cubic WTa2In in Fm-3m, no. 225
functional: ML-r2SCAN meta-GGA
interband ε2 (0.75 eV): 37

orthorhombic Ga4NdNaS8 in Fddd, no. 70
functional: ML-r²SCAN+rVV10 and r²SCAN
mean longitudinal polar phonon: 30 meV

Mn5In3FeSi7 in Fd-3m
functional: ML-r2SCAN meta-GGA
spin polarisation of current: 24 %

Ti6W8O20(BO4)(PO4) in P1
functional: ML-r²SCAN+U
estimated least direct gap: 1.2 eV

monoclinic Sn2In7Tl4Na6Cl21 in Cm, no. 8
functional: ML-r²SCAN+rVV10 shifted to the HSE06 gap
efficiency of an ideal solar cell 0.5 μm thick by direct absorption: 6 %

orthorhombic Zr7N8 in Fmm2, no. 42
functional: ML-r2SCAN meta-GGA
absorption of a small sphere in water (400 to 700 nm): 24 μm²/μm³

Ac4La12Sn3GeSe12 in Cm
functional: ML-r²SCAN+rVV10
width of hyperbolic range: 0.00 eV

rhombohedral RhCu2Ba2O6 in R-3m, no. 166
functional: ML-r2SCAN meta-GGA
Young's modulus: 92 GPa